Calculated results with some random noise added

At the approximate HSE06 level, C on O's site next to interstitial Cu in alpha-quartz SiO2 shows a position of the 0/-1 level above the VBM of 4.88 eV.

According to approximate HSE06, the 1NN complex of an interstitial H atom with the Y_Zr substitutional defect in monoclinic ZrO2 has a binding energy (positive if they attract) (Y_Zr(-1) + H_i(+1) → Y_Zr–H_i(0)) of 0.04 eV.

According to approximate HSE06, a complex of a Cl_O substitution and a Zr_Al substitution in alpha-Al2O3 [R-3c] (remark: some electrons of Cl_O–Zr_Al(-3) may be the host's own; the host may rearrange around Cl_O(-1)) has a binding energy at E_F = the conduction band's bottom of 0.95 eV.

At the approximate HSE06 level, the F_O-Y_Hf pair in HfZrO4 [Pc] (an ordered alloy) shows a neutral-state association energy of 4.67 eV.

At the approximate HSE06 level, the nearest-neighbour configuration of the S_O substitutional defect and Sr substituting for Hf in monoclinic HfO2 [P21/c] shows a transition level for 0/-2 relative to the VBM of 2.51 eV.

According to approximate HSE06, H at an interstitial site and the C vacancy side by side in zinc-blende SiC has a binding energy of the +1 complex of 2.56 eV.

At the approximate HSE06 level, the As_N-Li_i pair in wurtzite GaN [P63mc] shows a pair binding energy (As_N(0) + Li_i(+1) → As_N–Li_i(+1)) of 0.7 eV.